* Ir₃AsP (space group I4/mmm, #139): ML-r2SCAN Young's modulus of elasticity 173 GPa
* Mg₄In₃Cu₂NiN₂ (space group R3̄m, #166): ML-r2SCAN Young's modulus of elasticity 132 GPa
* LaPo₂B₆ (space group P2/c, #13): ML-r2SCAN Young's modulus of elasticity 106 GPa
* Na11La13N2Au23 (space group Pm): ML-r2SCAN Young's modulus of elasticity 46 GPa
* In₂Co₄PtP (space group P4/mmm, #123): ML-r2SCAN Young's modulus of elasticity 152 GPa
* Mn3SiC6 (space group R-3): ML-r2SCAN Young's modulus of elasticity 362 GPa
* Lu3ThZr (space group Cmme): ML-r2SCAN Young's modulus of elasticity 79 GPa
* AlBO₃ (space group Cmcm, #63): ML-r2SCAN Young's modulus of elasticity 328 GPa
* Tl₂ZrO₃ (space group Pnma, #62): ML-r2SCAN Young's modulus of elasticity 36 GPa
* NiMnGa₄O₉ (space group Cc, #9): ML-r2SCAN+U Young's modulus of elasticity 242 GPa
* LiBiS₂ (space group R3̄m, #166): ML-r2SCAN Young's modulus of elasticity 66 GPa
* Ba2SnO2S2 (space group C2/m): ML-r2SCAN Young's modulus of elasticity 72 GPa
* Li₂MgCuH₆ (space group Fm3̄m, #225): ML-r2SCAN Young's modulus of elasticity 92 GPa
* CsAgMgS₂ (space group Cmme, #67): ML-r2SCAN+rVV10 Young's modulus of elasticity 33 GPa
* TiNb₁₀CrSi₄ (space group Pm3̄m, #221): ML-r2SCAN Young's modulus of elasticity 227 GPa
* TaCu2Pd3 (space group P4/mmm): ML-r2SCAN Young's modulus of elasticity 180 GPa